Estimates for ideal, clean interfaces

We ran ML-r2SCAN+rVV10 on the MnGa(001) [P4/mmm]/Sr2NI(10-11) [R-3m] interface (remark: this method failed a lab check: work of separation) and found that its work of separation W_sep is 0.8 J/m².